Values estimated by a neural network for real and hypothetical materials (not first-principles results).

Calculations on Ag₂Ce₂VS₆ [C2/m] (at T = 300 K) with ML-DFT (r2SCAN) yield an isotopically pure lattice thermal conductivity of 1.19 W m⁻¹ K⁻¹.